Estimates, from a fitted model

For each compound: ML-estimated band gap [eV]; ML-estimated hardness [GPa]
Zn2AgAl0.97Ga0.03S4 | 3.22 2.79
OTeSb | 0.84 1.93
ZnIn1.8Si0.2SnSb4 | 0.37 2.93
Hg2.85Cu0.15S2I2 | 1.93 0.56
Ca3SnGa2Se8 | 2.11 2.88
La2Mn2Se2S0.1O2.9 | 1.44 3.84
MnAl2O3S | 4.08 7.2
CuCr0.73Ga0.27Te2 | 0.33 2.44
BaSc6Y2Mg3Se16 | 1.81 3.14
MgBi1.5Lu0.5O6 | 2.20 7.7
CaW0.31Mo0.69O4 | 4.29 3.76
Na3Zn3SbGe3P6 | 1.38 4.01
AlSb0.95N0.05 | 1.24 3.93
NiC2(ON)2 | 3.43 4.41
Cd0.97Mg0.03Se | 1.85 0.86
ScAg(InSe3)2 | 1.27 1.80
Ag2CdSnS4 | 1.82 1.59
Sr2ZnAs2 | 1.30 3.50
Dy4Se3S4 [C2/m] | 1.60 2.98
Bi2AsS4 | 1.35 0.93
Ba(BiSe2)2 | 0.66 0.96
Tl1.39CdIn1.61Se4 | 1.56 1.24
Ba2Ge0.8Sn0.2S4 [Pnma] | 2.91 2.11
Cs2Na2CdBr6 | 4.55 0.479